Machine-learning estimates, not calculations

We ran surrogate HSE06 on the nearest-neighbour configuration of the Mn_i defect and Pt at a site normally held by Si in silicon (remark: shallow levels aren't counted) and found that its +2/+1 level below the conduction band minimum is 1.1 eV.

We ran estimated HSE06 on the S_O-F_i complex in monoclinic ZrO2 (remark: shallow levels aren't counted) and found that its ε(+3/+1) measured down from the conduction band edge is 3.61 eV.

We ran ML-predicted HSE06 on the Mn_In-N_O pair in bixbyite In2O3 (remark: shallow levels aren't counted) and found that its transition level below conduction band (+5/+4) is 2.06 eV.

We ran ML-HSE06 on germanium on the gallium site next to zinc replacing a gallium atom in β-Ga2O3 (remark: shallow levels aren't counted) and found that its depth of the +2/+1 level below the CBM is 3.85 eV.

When a complex of substitutional barium on the zirconium sublattice and cadmium substituting for hafnium in Hf0.5Zr0.5O2 in hafnia's polar orthorhombic form, with Hf and Zr in alternate (001) planes is calculated with ML-HSE06 (remark: shallow levels aren't counted), the charge transition level (+2/+1) below the conduction band minimum is 5.29 eV.

When Ag on Zn's site next to Li on Zn's site in sphalerite ZnSe is calculated with ML-HSE06 (remark: shallow levels aren't counted), the transition level below conduction band (-1/-2) is 1.52 eV.

We ran ML-predicted HSE06 on the Re_Si-H_i pair in α-quartz SiO2 (remark: shallow levels aren't counted) and found that its CBM-referenced depth of ε(+3/+2) is 6.77 eV.

When the N interstitial with Zr occupying one Si site as its nearest neighbour in 4H-SiC is calculated with ML-HSE06 (remark: shallow levels aren't counted), the E_C − ε(+1/0) is 2.21 eV.

We ran ML-predicted HSE06 on Al occupying one In site as a nearest neighbour of Ga on the P sublattice in zinc-blende InP in F-43m (remark: shallow levels aren't counted) and found that its CBM-referenced depth of ε(-1/-2) is 0.14 eV.

We ran surrogate HSE06 on a B atom occupying a Hf site paired with a Na_Hf substitution in monoclinic HfO2 (remark: shallow levels aren't counted) and found that its transition level below conduction band (-1/-2) is 4.41 eV.

When a Cl interstitial paired with a Cr atom at an interstitial site in anatase TiO2 is calculated with ML-estimated HSE06 (remark: shallow levels aren't counted), the transition level below conduction band (+5/+4) is 2.17 eV.

When the 1NN complex of Hf on the Sn sublattice with Sr at a site normally held by Sn in rutile SnO2 is calculated with ML-HSE06 (remark: shallow levels aren't counted), the transition level below conduction band (0/-1) is 1.89 eV.